Output of a DFT surrogate for known or invented materials

crystal & symmetry & method & remark & result \\
\hline
LaAl0.5Lu0.5O3/Ba0.5Sr0.5HfO3 on AgTaO3(001) & - & an ML model of a dielectric-dependent hybrid+SOC & this method failed a lab check & valence band offset (LaAl₀.₅Lu₀.₅O₃ relative to Ba₀.₅Sr₀.₅HfO₃) 0.68 eV \\
ScZr3Zn4 & C2/m & ML-r²SCAN & - & estimated energy gap 0.00 eV \\